These calculated values have been blurred a little, so none is exact

Task: estimate the approximate HSE06 result for substitutional Cu on the Ga site directly beside one Ga atom in place of a host As atom in zinc-blende GaAs (remark: Cu_Ga–Ga_As can rearrange into a lower defect).
Answer: -1/-2 charge-state transition energy above the VBM 0.8 eV

Task: estimate the approximate HSE06 result for the F_O-H_i complex in rutile GeO2.
Answer: binding energy (positive if they attract) (between neutral defects) -0.25 eV

Task: estimate the approximate HSE06 result for a vacancy on the O sublattice and one N atom in place of a host O atom side by side in rock-salt MgO.
Answer: E(0/-1) − E_VBM 4.53 eV

Task: estimate the approximate HSE06 result for Au on Si's site next to Sb on Si's site in silicon.
Answer: binding energy (positive if they attract) (Au_Si(-1) + Sb_Si(+1) + e⁻ → Au_Si–Sb_Si(-1)) 1.1 eV

Task: estimate the approximate HSE06 result for Y substituting for Ca as a nearest neighbour of Y occupying one Ca site in fluorite CaF2 (remark: the host may rearrange around Y_Ca–Y_Ca(-1); the host may rearrange around Y_Ca(-1)).
Answer: reaction energy gain for Y_Ca(-1) + Y_Ca(0) → Y_Ca–Y_Ca(-1) 1.21 eV

Task: estimate the approximate HSE06 result for C on S's site next to Se on S's site in bulk 2H-MoS2.
Answer: neutral binding energy -0.12 eV

Task: estimate the approximate HSE06 result for substitutional Sn on the Zn sublattice beside a Sn atom occupying a Zn site in wurtzite ZnO (remark: Sn_Zn–Sn_Zn(+4) may not be converged).
Answer: binding energy of the complex formed via Sn_Zn(+2) + Sn_Zn(+2) → Sn_Zn–Sn_Zn(+4) -2.06 eV

Task: estimate the approximate HSE06 result for the nearest-neighbour pair of substitutional S on the C site and S substituting for C in diamond.
Answer: energy lowering upon pairing, S_C(0) + S_C(0) → S_C–S_C(0) 1.91 eV

Task: estimate the approximate HSE06 result for a complex of Be replacing an In atom and Si on the In site in zinc-blende InP in F-43m.
Answer: neutral complex dissociation energy 1.53 eV

Q: What does approximate HSE06 give for carbon on the nitrogen site beside substitutional boron on the aluminum sublattice in wurtzite AlN in P63mc (remark: B_Al–C_N(+3) has rearranged away from the named sites)?
A: The (+3/+2) level measured from the valence band maximum is 1.47 eV.

Q: What does approximate HSE06 give for a magnesium atom occupying a titanium site next to scandium substituting for titanium in tetragonal SrTiO3 in I4/mcm (remark: sensitive to the host's soft mode; the perfect host can distort, which the reference lacks)?
A: The pair binding energy for a Fermi level at the conduction band's bottom is -0.49 eV.

Task: estimate the approximate HSE06 result for a vacancy left by a missing Hf atom adjacent to substitutional F on the O site in monoclinic HfO2 (remark: the host may rearrange around F_O–v_Hf(0); the host may rearrange around v_Hf(0)).
Answer: binding energy (positive if they attract) (between neutral defects) 4.29 eV